Estimated by a model fitted to DFT

With estimated DFT-HSE06, we obtain for the germanium-nitrogen pair (Ge_Al–N_i) in alpha-Al2O3 [R-3c, No. 167] (remark: shallow levels aren't counted) a (2+/+) thermodynamic transition level above the valence band edge of 2.32 eV.
With ML-estimated DFT-HSE06, we obtain for the iron-hydrogen pair (Fe_i–H_i) in cubic AsB (remark: shallow levels aren't counted) a (0/-) thermodynamic transition level above the valence band edge of 1.61 eV.
Calculations on the nitrogen-nickel pair (N_i–Ni_i) in Si-I with ML-estimated DFT-HSE06 (remark: shallow levels aren't counted) yield a (0/-) thermodynamic transition level above the valence band edge of 0.76 eV.
Calculations on Ga on Zn's site next to interstitial Cu in wurtzite ZnO [P63mc] with estimated DFT-HSE06 (remark: shallow levels aren't counted) yield a (3+/2+) thermodynamic transition level above the valence band edge of 0.35 eV.
With ML-predicted DFT-HSE06, we obtain for the vacancy-chromium pair (V_P–Cr_i) in zinc-blende InP [F-43m, No. 216] (remark: shallow levels aren't counted) a (+/0) thermodynamic transition level above the valence band edge of 0.92 eV.
Calculations on F on Se's site next to Ga on W's site in 2H-WSe2 [P63/mmc] with ML-estimated DFT-HSE06 (remark: shallow levels aren't counted) yield a (-/2-) thermodynamic transition level above the valence band edge of 0.82 eV.
With surrogate DFT-HSE06, we obtain for Re on Zr's site next to a vacancy of O in HfZrO4 [Pc] (an ordered alloy) (remark: shallow levels aren't counted) a (5+/4+) thermodynamic transition level above the valence band edge of 2.28 eV.
With ML-estimated DFT-HSE06, we obtain for the chlorine-nitrogen pair (Cl_C–N_C) in 4H-CSi (remark: shallow levels aren't counted) a (+/0) thermodynamic transition level above the valence band edge of 2.3 eV.
With ML-predicted DFT-HSE06, we obtain for the phosphorus-rhenium pair (P_Ce–Re_Ce) in ceria (CeO2) [Fm-3m, No. 225] (remark: shallow levels aren't counted) a (3+/2+) thermodynamic transition level above the valence band edge of 2.6 eV.
With ML-DFT-HSE06, we obtain for the silver-boron pair (Ag_Ge–B_Si) in zinc-blende GeSi (ordered alloy phase) (remark: shallow levels aren't counted) a (0/-) thermodynamic transition level above the valence band edge of 0.37 eV.
With surrogate DFT-HSE06, we obtain for the gallium-zinc pair (Ga_O–Zn_Ga) in monoclinic Ga2O3 (remark: shallow levels aren't counted) a (-/2-) thermodynamic transition level above the valence band edge of 3.95 eV.
With ML-DFT-HSE06, we obtain for the beryllium-calcium pair (Be_Sr–Ca_Sr) in antiferrodistortive O3SrTi (remark: shallow levels aren't counted) a (+/0) thermodynamic transition level above the valence band edge of 0.46 eV.
With ML-estimated DFT-HSE06, we obtain for the arsenic-nitrogen pair (As_C–N_i) in diamond (C) (remark: shallow levels aren't counted) a (2+/+) thermodynamic transition level above the valence band edge of 0.45 eV.
Calculations on the lanthanum-yttrium pair (La_Si–Y_Si) in β-N4Si3 with ML-DFT-HSE06 (remark: shallow levels aren't counted) yield a (+/0) thermodynamic transition level above the valence band edge of 0.55 eV.
Calculations on the copper-nitrogen pair (Cu_Zr–N_O) in monoclinic O2Zr with surrogate DFT-HSE06 (remark: shallow levels aren't counted) yield a (0/2-) thermodynamic transition level above the valence band edge of 2.63 eV.
With ML-predicted DFT-HSE06, we obtain for the phosphorus-scandium pair (P_O–Sc_Hf) in m-HfO2 (remark: shallow levels aren't counted) a (0/2-) thermodynamic transition level above the valence band edge of 2.83 eV.
With ML-DFT-HSE06, we obtain for the tungsten-lithium pair (W_Zn–Li_i) in zinc-blende TeZn (remark: shallow levels aren't counted) a (+/0) thermodynamic transition level above the valence band edge of 1.57 eV.
Calculations on the cobalt-nitrogen pair (Co_i–N_i) in 2H-MoS2 with ML-DFT-HSE06 (remark: shallow levels aren't counted) yield a (+/0) thermodynamic transition level above the valence band edge of 0.29 eV.
With ML-DFT-HSE06, we obtain for the carbon-yttrium pair (C_N–Y_Ga) in wurtzite GaN [P63mc, No. 186] (remark: shallow levels aren't counted) a (0/-) thermodynamic transition level above the valence band edge of 1.4 eV.
With ML-estimated DFT-HSE06, we obtain for the beryllium-cobalt pair (Be_Y–Co_i) in cubic O3Y2 (remark: shallow levels aren't counted) a (-/2-) thermodynamic transition level above the valence band edge of 5.18 eV.
Calculations on the carbon-titanium pair (C_As–Ti_Ga) in ZB AsGa with estimated DFT-HSE06 (remark: shallow levels aren't counted) yield a (0/-) thermodynamic transition level above the valence band edge of 0.98 eV.
With ML-predicted DFT-HSE06, we obtain for the chlorine-vacancy pair (Cl_As–V_As) in CuAu-type As2GaIn (ordered alloy phase) (remark: shallow levels aren't counted) a (2+/+) thermodynamic transition level above the valence band edge of 0.32 eV.
Calculations on the fluorine-potassium pair (F_i–K_i) in bixbyite In2O3 with ML-predicted DFT-HSE06 (remark: shallow levels aren't counted) yield a (+/0) thermodynamic transition level above the valence band edge of 0.58 eV.
With ML-DFT-HSE06, we obtain for the magnesium-tungsten pair (Mg_Hf–W_Hf) in hafnon (HfO4Si) (remark: shallow levels aren't counted) a (4-/5-) thermodynamic transition level above the valence band edge of 7.07 eV.
With ML-estimated DFT-HSE06, we obtain for C on O's site next to W on Sn's site in rutile SnO2 [P42/mnm] (remark: shallow levels aren't counted) a (+/0) thermodynamic transition level above the valence band edge of 2.25 eV.
With ML-predicted DFT-HSE06, we obtain for the aluminum-magnesium pair (Al_In–Mg_In) in GaInO4Zn [P2/m, No. 10] (ordered alloy phase) (remark: shallow levels aren't counted) a (+/0) thermodynamic transition level above the valence band edge of 0.19 eV.
With surrogate DFT-HSE06, we obtain for the indium-tantalum pair (In_W–Ta_W) in 2H-S2W [P63/mmc, No. 194] (remark: shallow levels aren't counted) a (2-/3-) thermodynamic transition level above the valence band edge of 0.97 eV.
Calculations on the tin-yttrium pair (Sn_Si–Y_Si) in α-quartz O2Si with ML-predicted DFT-HSE06 (remark: shallow levels aren't counted) yield a (-/2-) thermodynamic transition level above the valence band edge of 7.13 eV.
Calculations on the chlorine-potassium pair (Cl_i–K_i) in hexagonal La2O3 [P-3m1, No. 164] with estimated DFT-HSE06 (remark: shallow levels aren't counted) yield a (0/2-) thermodynamic transition level above the valence band edge of 5.23 eV.
Calculations on Ti on B's site next to a vacancy of N in h-BN [P63/mmc] with surrogate DFT-HSE06 (remark: shallow levels aren't counted) yield a (+/0) thermodynamic transition level above the valence band edge of 2.18 eV.